Values estimated by a neural network for known or invented materials (not first-principles results).

formula, symmetry, case, method, remark, result
a-Hf23.9Te7.7Bi2O66.3, -, -, ML-r²SCAN+rVV10, a learned potential made the glass, density ρ 8.19 g/cm3
cubic ScPt(111)/hexagonal magnesium boron nitride (10-10) stack, -, -, ML-r²SCAN+rVV10 with HSE06 band edges, this method failed a lab check, n-type SBH 0.65 eV
hexagonal holmium(10-10)/hexagonal potassium arsenide (10-11) interface, -, -, ML-r²SCAN+rVV10, this method failed a lab check, work of interfacial separation 0.87 J/m2
monolayer SnS2 on Bi(0001), -, -, ML-r²SCAN+rVV10 with HSE06 band edges, this method failed a lab check, n-type SBH 0.20 eV
SrAl4O7, C2/c, Rh at the Al position, "an ML model of the study of a defect (r²SCAN, against HSE06's band edges)", further charges may be stable, ΔHf of the defect at EF = E_VBM + Eg/2 in its most favorable growth limit 2.02 eV
"(Ga,Ge)Ox-inserted amorphous SiO2/HfO2 (inserted cations: 75% Ga, 25% Ge)", -, -, ML-DFT (r2SCAN), a learned potential made the glass; this method failed a lab check; the HfO2 is largely crystalline, threshold voltage shift ΔVth 0.111 V
cubic YPt3(111)/tetragonal yttrium phosphate (100) stack, -, -, ML-r²SCAN+rVV10 with HSE06 band edges, this method failed a lab check, n-type SBH 3.49 eV
"interface of Na0.5Ag0.5SbO3 with sodium antimonate, coherently strained to (001)-oriented LaAl0.25Sc0.75O3", -, -, an ML model of a dielectric-dependent hybrid + spin-orbit coupling, this method failed a lab check, valence band offset ΔEv (positive if lower in the second layer) 1.23 eV
BaCdSi2Sn2, Pm, -, ML-DFT (r2SCAN), -, ρ(300 K) 52 μΩ·cm
SrPdGa3, Cmcm, -, ML-DFT (r2SCAN), -, E_f -0.64 eV per atom
"interface of ZnMgSe (Zn fraction 0.875) with indium phosphide, coherently strained to (001)-oriented InP", -, -, ML-HSE06 + spin-orbit coupling, this method failed a lab check, valence band offset ΔEv (positive if lower in the second layer) -0.38 eV
Y5ThAl3Ga2Ni2, Cm, -, ML-DFT (r2SCAN), -, plasma energy 2.17 eV
β-Al0.25In0.25Ga1.5O3/β-AlGaO3 on β-Al1.5In0.25Ga0.25O3(001), -, -, an ML model of a dielectric-dependent hybrid + spin-orbit coupling, this method failed a lab check, valence band offset ΔEv (positive if lower in the second layer) 0.17 eV
Y15Ga12Co2Ir5, P-31c, -, ML-DFT (r2SCAN), -, plasma energy 1.84 eV
Ba2PrSbO6, R-3, (10-11) surface plane, ML-DFT (r2SCAN), -, specific surface energy 1.27 J/m2
CePo2, P4/nmm, -, ML-r²SCAN+rVV10, -, plasma energy 3.73 eV